Machine-learning estimates, not calculations

{"compound": "InGaZnO4", "space_group": "P2/m", "system": "Mn diffusing interstitially, ordered crystalline, 1+ charge state", "method": "ML-predicted r2SCAN meta-GGA", "migration barrier [eV]": 0.46}
{"compound": "HfZrO4", "space_group": "Pc", "system": "Ar migration by the interstitial mechanism, ordered ferroelectric, charge 0", "method": "ML-predicted r2SCAN meta-GGA", "migration barrier [eV]": 1.34}
{"compound": "CuAu-I ordered InGaAs2", "space_group": "P-4m2", "system": "Zr on Ga's site next to Zr on Ga's site, an ordered alloy", "method": "ML-HSE06 hybrid DFT", "pair binding energy for neutral defects (positive = bound) [eV]": -0.22}
{"compound": "SiC", "space_group": "P63mc", "system": "Cr migration by the vacancy mechanism, 4H, on Si's site, paired with a vacancy of Si, charge +3", "method": "estimated r2SCAN meta-GGA", "migration barrier [eV]": 5.11}
{"compound": "Si", "space_group": "Fd-3m", "system": "V_{Si}-mediated Ta_{Si} diffusion, diamond-cubic, neutral charge state", "method": "ML-predicted r2SCAN meta-GGA", "migration barrier [eV]": 2.3}
{"compound": "zinc-blende GaAs", "system": "C at the Ga position next to Cu at the Ga position (C_{Ga}–Cu_{Ga})", "method": "estimated HSE06 hybrid DFT", "pair binding energy for (C_{Ga}–Cu_{Ga})⁰ formed from C_{Ga}⁺ + Cu_{Ga}⁻ (positive = bound) [eV]": 0.55}
{"compound": "wurtzite GaN", "space_group": "P63mc", "system": "Te on N's site next to interstitial O", "method": "ML-HSE06 hybrid DFT", "pair binding energy for (Te_{N}–O_{i})³⁺ formed from Te_{N}²⁺ + O_{i}⁺ (positive = bound) [eV]": 0.46}
{"compound": "Si3N4", "space_group": "P63/m", "system": "C migration by the interstitial mechanism, β-phase, charge -2", "method": "ML-estimated r2SCAN meta-GGA", "migration barrier [eV]": 1.01}